Predictions of a model fitted to DFT for materials that may not exist (not calculations)

At the ML-r2SCAN+rVV10 shifted to the HSE06 gap level, C₈H₁₀Cu₂F₄As₄O₂ (P2₁/c) shows a direct-transition absorption onset at α = 1 × 10⁴ cm⁻¹ of 3.1 eV.